# Learned estimates of DFT results for real and hypothetical materials (not simulated directly)

| Crystal | Space group | Theory | Remark | Result |
|---|---|---|---|---|
| NiIn$_2$SnSb$_4$ | No. 123 | ML-r²SCAN+rVV10, quasi-harmonic to first order | - | average linear CTE at 300 K (r2SCAN) 15.4 10⁻⁶/K |
| a-Ga–As–Se (44 at.% Ga, 22 at.% As and 34 at.% Se) | - | ML-r²SCAN+rVV10 | a learned potential made the glass | density ρ 4.97 g/cm^3 |
| InAlS$_3$ | No. 36 | ML-r²SCAN+rVV10, quasi-harmonic to first order | - | average linear CTE at 300 K (r2SCAN) 9.6 10⁻⁶/K |
| Li$_{10}$Y$_7$P$_3$Se$_{10}$S | No. 2 | ML-r²SCANh | - | formation energy from the elements -1.84 eV per atom |